Machine-learning estimates, not calculations

- orthorhombic ZrSi(001) on cubic YMg(110): estimated r²SCAN+rVV10 work of separation 2.1 J/m²
- orthorhombic Pd3Te2(010) on AlB2-type YbSi2(10-11): estimated r²SCAN+rVV10 work of separation 2.06 J/m²
- tetragonal Ni3P(100) on hexagonal Nd(0001): estimated r²SCAN+rVV10 work of separation 3.3 J/m²
- tetragonal Zr2Ni(110) on fcc Au(111): estimated r²SCAN+rVV10 work of separation 3.79 J/m²
- P-4m2 Ga2AsP(100) [zincblende (110)] on I-42d CuGaS2(101): estimated r²SCAN+rVV10 work of separation 0.78 J/m²
- cubic InAs(111)A on hexagonal SrIn2P2(0001): estimated r²SCAN+rVV10 work of separation 1.2 J/m²
- bcc V(100) on hexagonal WC(11-20): estimated r²SCAN+rVV10 work of separation 5.51 J/m²
- orthorhombic Gd3NbO7(100) on orthorhombic Ta3N5(001): estimated r²SCAN+rVV10 work of separation 1.99 J/m²
- η′-Cu6Sn5(100) on B2 VTc(110): estimated r²SCAN+rVV10 work of separation 3.15 J/m²
- hexagonal Tc(10-11) on tetragonal CoSn2(110): estimated r²SCAN+rVV10 work of separation 3.5 J/m²
- fcc Pt(111) on α-SeO2(100): estimated r²SCAN+rVV10 (remark: this method failed a lab check: work of separation) work of separation 0.6 J/m²
- tetragonal YSi2(101) on orthorhombic TiGe2(111): estimated r²SCAN+rVV10 work of separation 2.1 J/m²
- tetragonal MoSi2(001) on orthorhombic SrHfO3(001): estimated r²SCAN+rVV10 (remark: this method failed a lab check: work of separation) work of separation 1.78 J/m²
- tetragonal MoO2(101) on hexagonal YB2(11-20): estimated r²SCAN+rVV10 work of separation 2.75 J/m²
- orthorhombic Ir2Si(010) on AlB2-type YSi2(10-10): estimated r²SCAN+rVV10 work of separation 4.32 J/m²
- orthorhombic Cu2GeTe3(121) on rhombohedral AgScO2(0001): estimated r²SCAN+rVV10 (remark: this method failed a lab check: work of separation) work of separation 1.24 J/m²